According to ML-r2SCAN meta-GGA, CdBiO2Cl (100) in No. 11 has a VBM depth below vacuum of 7.09 eV.